# Surrogate-model predictions for materials that may not exist

compound  theory  remark  unrelaxed work of separation [J/m²]
crystalline Nb₃Mo deposited on ZrO₂  ML-DFT-r2SCAN  a learned potential made the glass  3.2
Si3Zn on amorphous HfO2  ML-DFT-r2SCAN  a learned potential made the glass  1.9
crystalline Hf₃WN₄ deposited on Al₂O₃, with 2 interfacial O atoms per nm²  ML-DFT-r2SCAN  a learned potential made the glass  3.7
TaSi deposited on HfSiO₄  ML-DFT-r2SCAN  a learned potential made the glass  1.0
crystalline HfTaC2 on amorphous ZrO2  ML-DFT-r2SCAN  a learned potential made the glass  2.2
NiPb deposited on HfO₂  ML-DFT-r2SCAN  a learned potential made the glass  0.2
LuPt deposited on HfO₂, with 7 interfacial O atoms per nm²  ML-DFT-r2SCAN  a learned potential made the glass  4.0
Re₃Sb deposited on ZrO₂, with 7 interfacial O atoms per nm²  ML-DFT-r2SCAN  a learned potential made the glass  1.8
GaBi deposited on HfSiO₄  ML-DFT-r2SCAN  a learned potential made the glass  0.2
TiSi on amorphous SiO2  ML-DFT-r2SCAN  a learned potential made the glass  1.2
Al₃Ba deposited on SiO₂  ML-DFT-r2SCAN  a learned potential made the glass  1.5
crystalline MoOs deposited on Al₂O₃, with 7 interfacial O atoms per nm²  ML-DFT-r2SCAN  a learned potential made the glass  1.8
crystalline V3TiN4 on amorphous ZrO2 with 7 O/nm² between them  ML-DFT-r2SCAN  a learned potential made the glass  4.0
crystalline MoTaN₂ deposited on ZrO₂  ML-DFT-r2SCAN  a learned potential made the glass  2.4
crystalline MoZrC₂ deposited on ZrO₂  ML-DFT-r2SCAN  a learned potential made the glass  2.0
PdZr deposited on HfSiO₄, with 2 interfacial O atoms per nm²  ML-DFT-r2SCAN  a learned potential made the glass  2.3
largely disordered VZr deposited on HfO₂  ML-DFT-r2SCAN  a learned potential made the glass  4.0
MoSi deposited on ZrO₂  ML-DFT-r2SCAN  a learned potential made the glass  1.6
Ta₃Pt deposited on HfO₂, with 7 interfacial O atoms per nm²  ML-DFT-r2SCAN  a learned potential made the glass  3.1
largely disordered CrHf deposited on ZrO₂  ML-DFT-r2SCAN  a learned potential made the glass  4.6
IrSr on amorphous ZrO2 with 2 O/nm² between them  ML-DFT-r2SCAN  a learned potential made the glass  2.9
Sr deposited on SiO₂  ML-DFT-r2SCAN  a learned potential made the glass  3.2
crystalline AgYC2 on amorphous Al2O3  ML-DFT-r2SCAN  a learned potential made the glass  2.0
Sn₃Tc deposited on ZrO₂  ML-DFT-r2SCAN  a learned potential made the glass  0.4
crystalline TiWC2 on amorphous HfO2 with 7 O/nm² between them  ML-DFT-r2SCAN  a learned potential made the glass  2.9
crystalline V₃Nb deposited on ZrO₂, with 4.5 interfacial O atoms per nm²  ML-DFT-r2SCAN  a learned potential made the glass  3.6
Ni₃W deposited on ZrO₂  ML-DFT-r2SCAN  a learned potential made the glass  2.1
crystalline IrNb on amorphous Al2O3  ML-DFT-r2SCAN  a learned potential made the glass  3.3
Cd₃Rh deposited on HfO₂  ML-DFT-r2SCAN  a learned potential made the glass  0.7
Mo deposited on HfSiO₄  ML-DFT-r2SCAN  a learned potential made the glass  1.7
Ir₃Bi deposited on SiO₂  ML-DFT-r2SCAN  a learned potential made the glass  0.1
CdSi₃ deposited on ZrO₂  ML-DFT-r2SCAN  a learned potential made the glass  1.5